# Predictions of a model fitted to DFT (not calculations)

crystal  method  remark  E [GPa]
glassy Al0.52Si0.48O1.309N0.287  ML-r2SCAN+rVV10  a learned potential made the glass  132
melt-quenched amorphous Zr77Nb23  ML-r2SCAN meta-GGA  a learned potential made the glass; the modulus is about 15% above a fully relaxed glass's  66
amorphous Hf45Al42Zr13 oxide  ML-r2SCAN+rVV10  a learned potential made the glass  152
glassy Si0.77B0.23O1.418N0.311  ML-r2SCAN+rVV10  a learned potential made the glass  76
amorphous Si46B35Al19 oxynitride with 20% N  ML-r2SCAN+rVV10  a learned potential made the glass  81
amorphous B56Fe30Al14 oxide  ML-r2SCAN+rVV10  a learned potential made the glass  59
glassy Si92H8 (3.098 g/cm3)  ML-r2SCAN+rVV10  a learned potential made the glass  172
glassy Si0.72Ba0.16Al0.12O0.965N0.543  ML-r2SCAN+rVV10  a learned potential made the glass  100
glassy Hf0.51Al0.28Si0.21O0.744N0.744  ML-r2SCAN+rVV10  a learned potential made the glass  166
melt-quenched amorphous Cu85P11Si4  ML-r2SCAN meta-GGA  a learned potential made the glass; the modulus is about 15% above a fully relaxed glass's  89
glassy C44Si39H17 (2.582 g/cm3)  ML-r2SCAN+rVV10  a learned potential made the glass  242
glassy 52.7Al2O3–26TeO2–21.4ZrO2 (mol%)  ML-r2SCAN+rVV10  a learned potential made the glass  124
amorphous Zr64Nb36 oxide  ML-r2SCAN+rVV10  a learned potential made the glass  116
glassy 83.9HfO2–12.4SiO2–3.6B2O3 (mol%)  ML-r2SCAN+rVV10  a learned potential made the glass  133
glassy Si0.74B0.26O1.16N0.474  ML-r2SCAN+rVV10  a learned potential made the glass  92
glassy Ti0.57Hf0.43O1.66N0.226  ML-r2SCAN+rVV10  a learned potential made the glass  145
glassy Ti29N27Nb44  ML-r2SCAN meta-GGA  a learned potential made the glass; the modulus is about 15% above a fully relaxed glass's  176
glassy Ta0.89Hf0.11O2.231N0.142  ML-r2SCAN+rVV10  a learned potential made the glass  104
glassy C53Si20N14H13 (2.224 g/cm3)  ML-r2SCAN+rVV10  a learned potential made the glass  163
glassy 70PbO–30SiO2 (mol%)  ML-r2SCAN+rVV10  a learned potential made the glass  37
melt-quenched amorphous Ge14Sb14Si9Ti63  ML-r2SCAN+rVV10  a learned potential made the glass  121
amorphous W55P28Ni17  ML-r2SCAN meta-GGA  a learned potential made the glass; the modulus is about 15% above a fully relaxed glass's  202
glassy Sc40N47H13 (2.178 g/cm3)  ML-r2SCAN+rVV10  a learned potential made the glass  143
glassy 59.2Y2O3–33.3ZrO2–7.5La2O3 (mol%)  ML-r2SCAN+rVV10  a learned potential made the glass  114